Estimates, from a fitted model

Columns: ML-estimated lattice contribution to the thermal conductivity [W/(m K)]; ML-estimated energy of formation [eV/atom]; ML-estimated atomic volume Ω [Å³]; ML-estimated shear modulus [gigapascals]
PrNi2As2, 3.9 -0.87 16.40 52
Co0.96Fe0.04Sb3, 7.4 -0.16 23.1 61
Ca3Sr2P4, 2.4 -1.28 25.5 31.4
Ni2GeS, 3.3 -0.40 13.73 48.0
Os0.7Fe0.3Ga3 (No. 136), 3.2 -0.26 17.14 74
Ca1.67Er2.33Bi3, 2.0 -0.96 29.8 28.6
ErZrAs, 8 -1.14 21.8 51
Zn6Rh7Al16, 3.0 -0.68 14.80 72